Surrogate-model predictions

ML-HSE06 run on 2H-MoS2 in P63/mmc, S on Mo's site next to W on Mo's site finished: binding energy (positive if they attract) (S_Mo(0) + W_Mo(0) → S_Mo–W_Mo(0)) = -0.01 eV
estimated HSE06 run on SrTiO₃ in I4/mcm, arsenic–vacancy pair moving on the oxygen sublattice, tetragonal, q=+1 finished: migration barrier = 1.35 eV
ML-HSE06 run on alpha-Al₂O₃ in R3̄c, lithium–iron complex (Liᵢ–Fe_Al) finished: binding energy (positive if they attract) (Fermi level at the valence band's top) = -0.79 eV
ML-predicted HSE06 run on cubic ZnS, hydrogen–yttrium complex (Hᵢ–Y_Zn) finished: binding energy (positive if they attract) (between neutral defects) = 2.69 eV
surrogate HSE06 run on wurtzite GaN in P6₃mc, antimony–boron complex (Sb_Ga–B_Ga) (remark: shallow levels aren't counted) finished: transition level above valence band (+2/0) = 3.16 eV
surrogate r2SCAN run on Ta in Im3̄m, yttrium–vacancy pair moving on the tantalum sublattice, bcc finished: migration barrier = 1.05 eV
ML-estimated HSE06 run on diamond (C), oxygen–barium complex (O_C–Ba_C) finished: binding energy (positive if they attract) (Ba_C(0) + O_C(+1) → Ba_C–O_C(+1)) = 5.47 eV
ML-HSE06 run on c-Si, silicon–iron complex (Siᵢ–Feᵢ) finished: binding energy (positive if they attract) (Fermi level at the valence band's top) = 0.1 eV